Calculated results with some random noise added

crystal & space group & case & theory & remark & result \\
\hline
hafnium silicate (HfSiO4) & I4_1/amd & (v_Si + F_O) complex & approximate HSE06 & the host may rearrange around F_O–v_Si(0); F_O–v_Si can rearrange into a lower defect; v_Si can rearrange into a lower defect & binding energy (positive if they attract) (F_O(+1) + v_Si(-1) → F_O–v_Si(0)) 2.05 eV \\
m-hafnium oxide & - & (F_i + La_Hf) complex & approximate HSE06 & the host may rearrange around La_Hf–F_i(+1); a lower state of La_Hf–F_i(+1) may be missing; F_i(+1) can rearrange into a lower defect; F_i can rearrange into a lower defect & binding energy (positive if they attract) (La_Hf(0) + F_i(+1) → La_Hf–F_i(+1)) 2.09 eV \\
C-type yttrium oxide & - & (Zr_Y + Ge_Y) complex & approximate HSE06 & some electrons of Ge_Y(-3) may be the host's own & binding energy (positive if they attract) (Fermi level at the conduction band's bottom) 0.18 eV \\
α-gallium nitride & - & (Sc_Ga + Cd_Ga) complex & approximate HSE06 & - & transition level above valence band (0/-1) 0.33 eV \\
alpha-quartz SiO2 & P3221 & Zr on Si's site next to interstitial Cu & approximate HSE06 & the host may rearrange around Zr_Si–Cu_i(-1); the host may rearrange around Cu_i(-1) & binding energy (positive if they attract) (Zr_Si(0) + Cu_i(-1) → Zr_Si–Cu_i(-1)) 1.11 eV \\
monoclinic zirconia & - & (v_O + Nb_Zr) complex & approximate HSE06 & - & transition level above valence band (0/-1) 4.31 eV \\
diamond-cubic silicon & Fd-3m & v_Si-mediated As_Si diffusion, q=-1, unpaired electrons: 2 & approximate r²SCAN & If the spin changes on the way, to 0 unpaired electrons, the barrier in r2SCAN could be as low as 1.15 eV; If the spin changes on the way, to 0 unpaired electrons, the barrier in HSE06 could be as low as 1.19 eV & migration barrier (in all three dimensions) 0.76 eV \\
cubic gallium phosphide & - & (Te_P + S_P) complex & approximate HSE06 & - & binding energy (positive if they attract) (S_P(+1) + Te_P(+1) → S_P–Te_P(+2)) -0.37 eV \\
rutile titanium dioxide & P4_2/mnm & migration of the Au interstitial, q=+3 & approximate r²SCAN & The test that the top is a first-order saddle didn't settle & migration barrier (along [0 0 1]) 1.21 eV \\
zincblende cadmium telluride & F-43m & v_Cd-mediated Ni_Cd diffusion, q=-2, unpaired electrons: 2 & approximate r²SCAN & - & migration barrier (in all three dimensions) 1.07 eV \\
3C-silicon carbide & F-43m & v_Si-mediated Bi_Si diffusion, q=0, unpaired electrons: 1 & approximate r²SCAN & The lowest form's or the saddle's largest moves, in the smaller cell and then in HSE06, add up to over 0.8 Å, so HSE06's value is less sure & migration barrier (in all three dimensions) 5.17 eV \\
zircon-type ZrSiO4 & I4_1/amd & migration of the Ag interstitial, q=+1 & approximate r²SCAN & - & migration barrier (along [0 0 1]) 0.9 eV \\
ordered Hf0.5Zr0.5O2 & Pc & v_Zr, long-range-ordered alloy & approximate HSE06 & the host may rearrange around v_Zr(-1); v_Zr can rearrange into a lower defect & transition level above valence band (-1/-2) 1.72 eV \\
sphalerite zinc telluride & - & v_Zn & approximate HSE06 & - & transition level above valence band (0/-1) 0.28 eV \\
WS2 & P63/mmc & Au migration by the interstitial mechanism, bulk 2H, charge +1 & approximate HSE06 & r2SCAN's barrier changed by -0.10 eV from the smaller supercell to the larger, so it may not be converged in the cell's size & migration barrier (within the (0 0 1) plane) 0.49 eV \\
zincblende gallium antimonide & F-43m & migration of the Cr interstitial, q=+1, unpaired electrons: 5 & approximate r²SCAN & - & migration barrier (in all three dimensions) 0.59 eV \\
2H-molybdenum disulfide & - & (H_i + Se_S) complex & approximate HSE06 & - & binding energy (positive if they attract) (Se_S(0) + H_i(0) → Se_S–H_i(0)) -0.15 eV \\
β-gallium oxide & - & (N_O + Fe_Ga) complex & approximate HSE06 & Fe_Ga–N_O(+2) has rearranged away from the named sites; the host may rearrange around Fe_Ga–N_O(+2) & binding energy (positive if they attract) (Fe_Ga(0) + N_O(+2) → Fe_Ga–N_O(+2)) -0.53 eV \\
wurtzite zinc oxide & P6_3mc & (F_O + Cu_Zn) complex & approximate HSE06 & - & binding energy (positive if they attract) (Fermi level at mid-gap) 0.27 eV \\
diamond-cubic germanium & Fd-3m & v_Ge & approximate HSE06 & at or just beyond a band edge in HSE06 & transition level above valence band (+1/0) 0.53 eV \\
Y3Al5O12 & Ia-3d & Sn migration by the interstitial mechanism, garnet, charge +4 & approximate HSE06 & r2SCAN's barrier changed by -0.30 eV from the smaller supercell to the larger, so it may not be converged in the cell's size; In r2SCAN a form with the displaced host atom further from the guest, or the host further rearranged, lies up to 0.2 eV below the lowest compact form & migration barrier (in all three dimensions) 1.89 eV \\
2H-tungsten diselenide & - & (v_W + N_Se) complex & approximate HSE06 & N_Se–v_W(0) is lower with its parts further apart & binding energy (positive if they attract) (N_Se(0) + v_W(0) → N_Se–v_W(0)) -0.15 eV \\
orthorhombic yttrium fluoride & Pnma & migration of the S interstitial, q=+2 & approximate r²SCAN & - & migration barrier (along [0 1 0]) 0.6 eV \\
θ-alumina & - & (H_i + Si_Al) complex & approximate HSE06 & - & binding energy (positive if they attract) (Fermi level at the conduction band's bottom) 0.39 eV \\